Calculated results with some random noise added

compound; space group; case; theory; remark; result
α-Al2O3; R-3c; C_Al-O_i complex; approximate HSE06; -; ε(-1/-3) measured down from the conduction band edge 2.42 eV
wurtzite GaN; -; C on Ga's site next to a vacancy of N; approximate HSE06; C_Ga–v_N can rearrange into a lower defect; energy gain upon C_Ga(+1) + v_N(0) → C_Ga–v_N(+1) 2.31 eV
monoclinic HfO2; P21/c; single Y atom replacing Hf with Nb at a site normally held by Hf as its nearest neighbour; approximate HSE06; -; equilibrium binding energy at mid-gap 0.86 eV
w-AlN; -; substitutional B on the Al site as a nearest neighbour of one N atom in an interstitial position; approximate HSE06; -; association energy for B_Al(0) + N_i(-1) → B_Al–N_i(-1) 2 eV